Estimates for ideal, clean interfaces

When TiSi2(010) [Cmcm]/GeAsSe(001) [Pnna] is calculated with ML-estimated r2SCAN+rVV10 (remark: this method failed a lab check: work of separation), the work per unit area to separate the interface into two free surfaces is 1.44 J m⁻².

We ran ML-estimated r2SCAN+rVV10 on Gd2BiO2(001) [I4/mmm]/Sb(0001) [R-3m] and found that its work per unit area to separate the interface into two free surfaces is 1.63 J m⁻².

We ran ML-estimated r2SCAN+rVV10 on I4/mcm TiSb2(101) on R-3m LaCuO2(11-20) (remark: this method failed a lab check: work of separation) and found that its work per unit area to separate the interface into two free surfaces is 1.08 J m⁻².

We ran ML-estimated r2SCAN+rVV10 on Sr(0001) [P63/mmc]/TaB2(10-11) [P6/mmm] and found that its work per unit area to separate the interface into two free surfaces is 1.85 J m⁻².

When CaAg(111) [Cmcm]/RbSmO2(0001) [R-3m] is calculated with ML-estimated r2SCAN+rVV10 (remark: this method failed a lab check: work of separation), the work per unit area to separate the interface into two free surfaces is 0.26 J m⁻².

We ran ML-estimated r2SCAN+rVV10 on Pnma ZrGe(001) on P63/mmc Ti2AlC(0001) and found that its work per unit area to separate the interface into two free surfaces is 3.64 J m⁻².

When Ti3O(0001) [P-31c]/HgI2(001) [P42/nmc] is calculated with ML-estimated r2SCAN+rVV10 (remark: this method failed a lab check: work of separation), the work per unit area to separate the interface into two free surfaces is 2.46 J m⁻².

We ran ML-estimated r2SCAN+rVV10 on PtCoO2(01-12) [R-3m]/BaTe2(101) [I4/mcm] (remark: this method failed a lab check: work of separation) and found that its work per unit area to separate the interface into two free surfaces is 1.55 J m⁻².